Estimates, from a fitted model

# ML-estimated Debye temperature [K]; ML-estimated bulk modulus B [GPa]; ML-estimated melting point [K]; ML-estimated highest optical mode frequency [cm^-1]; ML-estimated enthalpy of formation ΔH_f [eV per atom]
Rb4Cr3W2S3Br15 | 130 13.0 724 397 -1.1
MnCo1.75Ga0.75Sb0.25 | 360 158 1423 292 -0.27
YSi3Pt | 370 132 1678 405 -0.8
GdPdBi2 | 160 73 1314 149 -0.74
P6/m Nb7Os6B8 | 490 328 2564 635 -0.59
TiHgMo4 | 350 201 1833 319 -0.01
LaZrNb | 180 64 1441 195 -0.01
Mg0.8Li0.2 | 400 31.4 790 294 -0.04